Rough figures, taken from calculations and perturbed at random

approximate HSE06 predicts that a single Al atom replacing Hf next to Ta at a site normally held by Hf in monoclinic HfO2 (space group P21/c) has a CBM-referenced depth of ε(-1/-2) of -0.16 eV.

approximate HSE06 predicts that a nearest-neighbor pair of a vacancy on the oxygen site and aluminum substituting for magnesium in rock-salt MgO has a transition level below conduction band (+2/+1) of 3.23 eV.

approximate HSE06 predicts that the first-neighbour pair formed by one C atom in place of a host O atom and C at a site normally held by O in α-quartz SiO2 (space group P3221) (remark: C_O–C_O(-2) has rearranged away from the named sites) has a binding energy for C_O(-1) + C_O(-1) → C_O–C_O(-2) of 1.98 eV.

approximate HSE06 gives the O_N-Si_B complex in cubic BN a complex binding energy for total charge 0 of 2.34 eV.

approximate HSE06 gives Al on Sn's site next to Sb on Sn's site in rutile SnO2 (space group P42/mnm) a binding energy with the Fermi level at mid-gap of 0.41 eV.

approximate HSE06 gives an empty B lattice site and Be at a site normally held by B side by side in zinc-blende BAs a transition level above valence band (-1/-2) of 1.27 eV.

approximate HSE06 gives the Ge_Si-Ti_Si pair in β-Si3N4 (space group P63/m) a pair binding energy for a Fermi level at the valence band's top of 0.08 eV.

approximate HSE06 predicts that Ti on Mo's site next to interstitial H in 2H-MoS2 (space group P63/mmc) has a defect-pair binding energy for Ti_Mo(-2) + H_i(+1) → Ti_Mo–H_i(-1) of 0.89 eV.

approximate HSE06 predicts that the O_C-V_C pair in 4H-SiC (space group P63mc) has a transition level for +2/+1 relative to the VBM of 1.19 eV.

approximate HSE06 gives a nearest-neighbor pair of a F_i interstitial and F substituting for O in crystalline InGaZnO4, with Ga and Zn ordered in rows (remark: F_i can rearrange into a lower defect) a binding energy at E_F = the conduction band's bottom of 1.25 eV.

approximate HSE06 gives Ge on Al's site next to Sc on Al's site in wurtzite AlN (space group P63mc) a binding energy (positive if they attract) (between neutral defects) of 0.25 eV.

approximate HSE06 predicts that one Si atom in place of a host Ga atom with one Mn atom in place of a host Ga atom as its nearest neighbour in wurtzite GaN (space group P63mc) has a reaction energy gain for Mn_Ga(-1) + Si_Ga(+1) → Mn_Ga–Si_Ga(0) of 0.24 eV.

approximate HSE06 gives Nb on W's site next to a vacancy of W in 2H-WSe2 a binding energy of the pair in charge state 0 of 0.53 eV.

approximate HSE06 gives the first-neighbour pair formed by one Zn atom in place of a host Ga atom and a vacancy on the Ga sublattice in CuAu-type InGaAs2 (an ordered alloy) (remark: Zn_Ga–v_Ga(-2) is lower with its parts further apart; the host may rearrange around Zn_Ga–v_Ga(-2); Zn_Ga–v_Ga can rearrange into a lower defect; v_Ga can rearrange into a lower defect) a reaction energy gain for Zn_Ga(-1) + v_Ga(-1) → Zn_Ga–v_Ga(-2) of -0.16 eV.

approximate HSE06 predicts that a complex of nitrogen replacing an oxygen atom and a vacancy on the oxygen site in θ-Al2O3 (space group C2/m) (remark: a lower state of N_O–v_O(+2) may be missing) has a E(+2/+1) − E_VBM of 1.38 eV.

approximate HSE06 gives the Si vacancy beside a B_Si substitution in SiGe, ordered as zinc blende (the real alloy is random) (remark: B_Si–v_Si can rearrange into a lower defect) a 0/-1 ionization level above the VBM of 0.26 eV.

approximate HSE06 predicts that the first-neighbour pair formed by substitutional Ga on the Zn site and Ag on the Zn sublattice in wurtzite ZnO (space group P63mc) has a +1/0 charge-state transition energy above the VBM of 0.74 eV.

approximate HSE06 predicts that an extra Na atom between lattice sites in the first coordination shell of one Au atom in place of a host Si atom in Si-I has a binding energy of the pair in charge state -2 of 1.53 eV.

approximate HSE06 gives Al on Si's site next to B on Si's site in hafnon, HfSiO4 (remark: Al_Si–B_Si can rearrange into a lower defect) a pair binding energy at total charge -1 of -0.03 eV.

approximate HSE06 predicts that Cl on the Te sublattice adjacent to the P-on-Te substitution in zinc-blende CdTe (remark: the host may rearrange around Cl_Te–P_Te(+2)) has a +2/0 charge-state transition energy above the VBM of -0.26 eV.

approximate HSE06 predicts that C on O's site next to interstitial H in bixbyite In2O3 (remark: C_O–H_i(+7) may not be converged; C_O(+6) may not be converged) has a binding energy (positive if they attract) (Fermi level at the host's own trapped hole's level) of -1.76 eV.

approximate r2SCAN predicts that vacancy-assisted Si on C sites (with V_C) carrying total charge -2 in C (space group Fd-3m) (diamond-cubic) has an activation energy for migration (in all three dimensions) of 8.14 eV.

approximate HSE06 gives F on O's site next to Fe on Ga's site in β-Ga2O3 a transition level above valence band (+1/0) of 3.01 eV.

approximate HSE06 gives Hf on Al's site next to N on O's site in rhombohedral LaAlO3 (space group R-3c) a binding energy (positive if they attract) (Hf_Al(+1) + N_O(+1) → Hf_Al–N_O(+2)) of -0.41 eV.

approximate HSE06 predicts that an extra, interstitial H atom in cubic Y2O3 has an energy of the +1/-1 transition above the valence band top of 3.63 eV.

approximate HSE06 gives a single H interstitial next to the N-on-O substitution in anatase (TiO2) (remark: N_O–H_i(+6) may not be converged) a +6/0 thermodynamic level (from VBM) of 2.22 eV.

approximate HSE06 predicts that the Ti-on-Zr substitution directly beside one Sr atom in place of a host Zr atom in monoclinic ZrO2 (remark: the host may rearrange around Sr_Zr–Ti_Zr(0)) has a location of ε(0/-2) above the valence band edge of 1.29 eV.

approximate r2SCAN gives Sc on the Be site paired with a Be vacancy, q = -1 in BeO (wurtzite) a migration barrier (within the (0 0 1) plane) of 2.23 eV.

approximate r2SCAN gives La_i(+3) in HfZrO4 (ordered ferroelectric) (remark: r2SCAN's barrier changed by -0.43 eV from the smaller supercell to the larger, so it may not be converged in the cell's size; In r2SCAN a form with the displaced host atom further from the guest, or the host further rearranged, lies up to 0.4 eV below the lowest compact form; The r2SCAN search in 96 sites also met a path whose top is at only about 2.9 eV; The lowest form's or the saddle's largest moves, in the smaller cell and then in HSE06, add up to over 0.8 Å, so HSE06's value is less sure) a diffusion barrier (along [0 0 1]) of 2.78 eV.

approximate HSE06 gives the Sb_Ge-H_i complex in rutile GeO2 an equilibrium binding energy at mid-gap of -0.5 eV.

approximate HSE06 gives the V_Cu-H_i complex in cuprite Cu2O (remark: the host may rearrange around v_Cu(0)) a binding energy (positive if they attract) (Fermi level at the valence band's top) of 2.37 eV.

approximate HSE06 predicts that Te on Sb's site next to a vacancy of Ga in zinc-blende GaSb (space group F-43m) has a transition level above valence band (-1/-2) of 0.14 eV.